ML estimates for possibly hypothetical materials (not calculations)

ML-DFT (r2SCAN) run on solid solution of hydrogen in tungsten at a temperature of 400 K finished: Gibbs free energy of grain boundary segregation = -1.47 eV
ML-hybrid DFT (HSE06) run on BeCo2SiGe2O10 (space group Fd-3m, cubic) finished: high-frequency dielectric constant ε∞ = 4.22
ML-r²SCAN with HSE06's shift run on non-crystalline Al2O3–Ga2O3 (92 mol% Al2O3, 8 mol% Ga2O3) (remark: a learned potential made the glass; this method failed a lab check) finished: estimated optical band gap Eg from the Tauc plot = 5.11 eV
ML-r²SCAN+rVV10 with HSE06 band edges run on Rb2LaYS4 (space group P2/m, monoclinic), Y-on-Rb antisite (YRb) (remark: further charges may be stable) finished: ε(0/−) − Ev = 3.40 eV